In place of calculations or measurements, all entries below give a machine-learned model's estimate of what the named method would yield. Some random noise has been added.

This section concerns a single F interstitial at the boundary between Si(001) and a film of Ta (remark: an idealized interface), whose dopant segregation energy in surrogate r2SCAN is -1.4 eV.
Result for an extra Pt atom between lattice sites immediately neighbouring the Mg_Mo substitutional defect in bulk 2H-MoS2, surrogate HSE06 level, pair binding energy (neutral charge states, negative if unbound): 1.8 eV.
As for the 1NN complex of a vacant In site with one Cl atom in place of a host P atom in InP (F-43m), the defect binding energy (pair and separate parts all uncharged, positive means bound) with surrogate HSE06 comes out at about 2.7 eV.
The surrogate r2SCAN+rVV10 functional places the separation energy per unit area (after relaxation, impurity kept on the side that minimizes the energy) for RuAl(110) deposited over C at a coverage of 0.21 ML on Mo2C(111) (ζ-Fe2N structure) (remark: this method has passed no lab check, and failed one on pairs that react) at 3.73 J/m2.
When O on the P sublattice immediately neighbouring In at a site normally held by Ga in GaP is treated with surrogate HSE06, the binding energy (energy released when two neutral defects form a neutral pair) is 0.6 eV.
The surrogate r2SCAN functional places the dopant segregation energy (best interface site relative to the semiconductor interior, negative if the interface is preferred) for Sb occupying one Si site at the buried interface of VGe2-covered SiGe(110) (remark: an idealized interface) at -0.9 eV.
As for the Ga(010)/Sr-ended SrVO3(001) (cubic perovskite structure) interface with an amount of S equivalent to 3/4 ML (remark: this method has passed no lab check, and failed one on pairs that react), the relaxed work of separation (impurity left on the energetically preferred surface) with surrogate r2SCAN+rVV10 comes out at 1.02 J/m2.
With surrogate HSE06, the pair stabilization energy (energy saved by combining two neutral defects into a neutral complex) for WS2 (P63/mmc) with an extra Na atom between lattice sites sitting right next to one W atom in an interstitial position is 0.60 eV.
Here the pair dissociation energy (energy needed to split the neutral pair into isolated neutral defects) for the nearest-neighbour configuration of C on the O sublattice and interstitial S in wurtzite ZnO is given by surrogate HSE06 as 2.4 eV.
For the In(101)/V-ended aluminium diboride-type VB2(0001) interface with H at a coverage of 0.57 ML (remark: not checked against measurements), the work of separation at the surrogate r2SCAN level of theory is 1.92 J/m2.
Estimated interface segregation energy (referenced to the dopant inside the semiconductor, negative if the best interface site attracts it) for interstitial B at the plane of contact between V3Ge and Ge(110) (remark: an idealized interface) (surrogate r2SCAN): -3.6 eV.
For a system consisting of Bi on a host lattice site at the interface between Ru and SiGe(110) (remark: an idealized interface), the surrogate r2SCAN dopant segregation energy is -1.50 eV.
Surrogate HSE06 pair stabilization energy (energy saved by combining two neutral defects into a neutral complex) for germanium with the Mo_Ge substitutional defect sitting right next to Co on the Ge sublattice: about 0.96 eV.
